formula  method  remark  n-type Schottky barrier [eV]
NiGa on 4H-SiC(0001)  ML-r2SCAN with HSE06 band edges  this method failed a lab check  1.36
Y5Sn3 on Si(001), with segregated Te  ML-r2SCAN with HSE06 band edges  this method failed a lab check  0.18
Sc$_2$Pt on top of In$_2$AsP(001)  ML-r2SCAN with HSE06 band edges  this method failed a lab check  -0.23
Fe5Si3 on Si(110)  ML-r2SCAN with HSE06 band edges  this method failed a lab check  0.47
TaNi$_2$ on top of InAlAs$_2$(001)  ML-r2SCAN with HSE06 band edges  this method failed a lab check  0.63
ScPd$_2$Ga on top of β-Ga$_2$O$_3$($\bar{2}$01)  ML-r2SCAN with HSE06 band edges  this method failed a lab check  -0.16
ScNi$_2$ on top of β-Ga$_2$O$_3$(100)  ML-r2SCAN with HSE06 band edges  this method failed a lab check  0.09
Nb$_3$Rh on top of Si(110), with Al segregation  ML-r2SCAN with HSE06 band edges  this method failed a lab check  0.49
Mg$_2$Cu on top of 4H-SiC(0001)  ML-r2SCAN with HSE06 band edges  this method failed a lab check  1.31
NbSi$_2$ on top of AlN(0001)  ML-r2SCAN with HSE06 band edges  this method failed a lab check  2.72
HfRh on top of GaN(000$\bar{1}$)  ML-r2SCAN with HSE06 band edges  this method failed a lab check  0.75
Ta on GaN(000-1)  ML-r2SCAN with HSE06 band edges  this method failed a lab check  0.70
Be on top of ZnO(000$\bar{1}$)  ML-r2SCAN with HSE06 band edges  this method failed a lab check  -0.15
ZrNi on top of 4H-SiC(0001)  ML-r2SCAN with HSE06 band edges  this method failed a lab check  1.12
Pt$_2$Si on top of ZnSe(110)  ML-r2SCAN with HSE06 band edges  this method failed a lab check  1.10
TaPt$_3$ on top of GaAs(110)  ML-r2SCAN with HSE06 band edges  this method failed a lab check  0.58